Estimated by a model fitted to DFT

ML-r2SCAN+rVV10 run on Pm-3m ScRh3(110) on Pnma GdScO3(100) (remark: this method failed a lab check: work of separation) finished: work of separation = 2.16 J/m²
ML-r2SCAN+rVV10 run on Ni2Ge(100) deposited on PrCd(110) finished: work of separation = 2.7 J/m²
ML-r2SCAN+rVV10 run on film of Mg(0001) on ZnF2(110) (remark: this method failed a lab check: a work of adhesion's change between two substrates) finished: work of separation = 1.19 J/m²
ML-r2SCAN+rVV10 run on GeSe(100) deposited on K2PtCl6(111) finished: work of separation = 0.27 J/m²
ML-r2SCAN+rVV10 run on P4/nmm CuMnAs(100) on Fm-3m YH2(111) finished: work of separation = 2.04 J/m²
ML-r2SCAN+rVV10 run on P6/mmm TaB2(0001) on Cmc21 Si2N2O(100) (remark: this method failed a lab check: work of separation) finished: work of separation = 3.55 J/m²
ML-r2SCAN+rVV10 run on YB6(110) deposited on Sr2Ta2O7(010) (remark: this method failed a lab check: work of separation) finished: work of separation = 1.89 J/m²
ML-r2SCAN+rVV10 run on film of Cu(001) on VN(001) (remark: this method has passed no lab check, and failed one on pairs that react) finished: work of separation = 1.87 J/m²
ML-r2SCAN+rVV10 run on MoP(0001) deposited on SrMg2Sb2(10-11) (remark: this method failed a lab check: work of separation) finished: work of separation = 1.93 J/m²
ML-r2SCAN+rVV10 run on TiRu(100) deposited on InAs(100) (remark: this method failed a lab check: work of separation) finished: work of separation = 3.36 J/m²
ML-r2SCAN+rVV10 run on VN(100) deposited on Zr3Te(110) finished: work of separation = 3.21 J/m²
ML-r2SCAN+rVV10 run on Pd(111) deposited on BaMg2Bi2(0001) (remark: this method failed a lab check: work of separation) finished: work of separation = 2.32 J/m²
ML-r2SCAN+rVV10 run on TaB2(10-11) deposited on MgCl2(0001) (remark: this method failed a lab check: work of separation) finished: work of separation = 0.28 J/m²
ML-r2SCAN+rVV10 run on CuAu(110) deposited on Cu15Si4(110) finished: work of separation = 2.9 J/m²
ML-r2SCAN+rVV10 run on W2C(010) deposited on TlCl(110) (remark: this method failed a lab check: work of separation) finished: work of separation = 1.55 J/m²
ML-r2SCAN+rVV10 run on Pt2Ge3(001) deposited on Ba2ZnBi2(110) (remark: this method failed a lab check: work of separation) finished: work of separation = 1.09 J/m²
ML-r2SCAN+rVV10 run on TiGe2(111) deposited on RbO(011) (remark: this method failed a lab check: work of separation) finished: work of separation = 0.47 J/m²
ML-r2SCAN+rVV10 run on P63/mmc Ti(10-10) on Fm-3m Cu(111) finished: work of separation = 3.81 J/m²
ML-r2SCAN+rVV10 run on Ni2Si(101) deposited on TaAs2(20-1) finished: work of separation = 2.53 J/m²
ML-r2SCAN+rVV10 run on film of Pd(001) on WO3(−101) (remark: this method failed a lab check: a work of adhesion's change between two substrates) finished: work of separation = 0.65 J/m²
ML-r2SCAN+rVV10 run on Sc3InN(100) deposited on Ba2Nb5O9(001) finished: work of separation = 2.03 J/m²
ML-r2SCAN+rVV10 run on V3B4(001) deposited on NbAs(103) finished: work of separation = 3.56 J/m²
ML-r2SCAN+rVV10 run on Sc3InN(111) deposited on Ag(111) finished: work of separation = 2.43 J/m²
ML-r2SCAN+rVV10 run on Hf(10-10) deposited on Y4C5(010) finished: work of separation = 3.68 J/m²
ML-r2SCAN+rVV10 run on ScTaO4(110) deposited on RbLuSe2(10-14) finished: work of separation = 0.6 J/m²
ML-r2SCAN+rVV10 run on MoGe2(001) deposited on YPO4(100) (remark: this method failed a lab check: work of separation) finished: work of separation = 1.18 J/m²
ML-r2SCAN+rVV10 run on BaPdS2(110) deposited on Na3OCl(110) finished: work of separation = 0.73 J/m²
ML-r2SCAN+rVV10 run on PdSb2(110) deposited on TiTe2(0001) finished: work of separation = 0.66 J/m²
ML-r2SCAN+rVV10 run on P6/mmm FeSn(20-21) on C2/m Pt3Si(110) finished: work of separation = 2.77 J/m²
ML-r2SCAN+rVV10 run on TmIn3(100) deposited on V(100) finished: work of separation = 3.18 J/m²
ML-r2SCAN+rVV10 run on Mg(10-11) deposited on Ga(001) finished: work of separation = 1.46 J/m²
ML-r2SCAN+rVV10 run on Fm-3m NiSi2(110) on Fm-3m Rh2P(100) finished: work of separation = 4.45 J/m²